Values estimated by a neural network for possibly hypothetical materials

amorphous 19.6Ga$_{2}$O$_{3}$-37.9WO$_{3}$-31.4SiO$_{2}$-11.1La$_{2}$O$_{3}$ (mol%) | ML-r2SCAN with HSE06's shift (remark: a learned potential made the glass; this method failed a lab check) | estimated Tauc gap energy E$_{T}$: 4.5 eV
amorphous Ge$_{42}$As$_{20}$Se$_{38}$ | ML-r2SCAN with HSE06's shift (remark: a learned potential made the glass; this method failed a lab check) | estimated Tauc gap energy E$_{T}$: 0.8 eV
amorphous As$_{28}$Se$_{47}$Te$_{25}$ | ML-r2SCAN with HSE06's shift (remark: a learned potential made the glass; this method failed a lab check) | estimated Tauc gap energy E$_{T}$: 1.1 eV
amorphous Si$_{43}$S$_{36}$Zr$_{21}$ | ML-r2SCAN with HSE06's shift (remark: a learned potential made the glass; this method failed a lab check) | estimated Tauc gap energy E$_{T}$: 1.9 eV
amorphous Si$_{0.61}$B$_{0.29}$Ba$_{0.1}$O$_{1.298}$N$_{0.305}$ | ML-r2SCAN with HSE06's shift (remark: a learned potential made the glass; this method failed a lab check) | estimated Tauc gap energy E$_{T}$: 5.6 eV
amorphous Hf43La34Sc23 oxide | ML-r2SCAN with HSE06's shift (remark: a learned potential made the glass; this method failed a lab check) | estimated Tauc gap energy E$_{T}$: 5.4 eV
amorphous Sb$_{22}$Ga$_{15}$Te$_{58}$S$_{5}$ | ML-r2SCAN with HSE06's shift (remark: a learned potential made the glass; this method failed a lab check) | estimated Tauc gap energy E$_{T}$: 0.8 eV
amorphous 53Y$_{2}$O$_{3}$-47La$_{2}$O$_{3}$ (mol%) | ML-r2SCAN with HSE06's shift (remark: a learned potential made the glass; this method failed a lab check) | estimated Tauc gap energy E$_{T}$: 5.1 eV
amorphous Ge$_{19}$As$_{13}$Te$_{28}$Se$_{40}$ | ML-r2SCAN with HSE06's shift (remark: a learned potential made the glass; this method failed a lab check) | estimated Tauc gap energy E$_{T}$: 1.1 eV
amorphous Ge$_{62}$In$_{18}$Te$_{20}$ | ML-r2SCAN with HSE06's shift (remark: a learned potential made the glass; this method failed a lab check) | estimated Tauc gap energy E$_{T}$: 0.3 eV
amorphous Ge$_{18}$Te$_{41}$S$_{22}$Se$_{19}$ | ML-r2SCAN with HSE06's shift (remark: a learned potential made the glass; this method failed a lab check) | estimated Tauc gap energy E$_{T}$: 1.0 eV
amorphous Mg55Ca24B21 oxide | ML-r2SCAN with HSE06's shift (remark: a learned potential made the glass; this method failed a lab check) | estimated Tauc gap energy E$_{T}$: 5.0 eV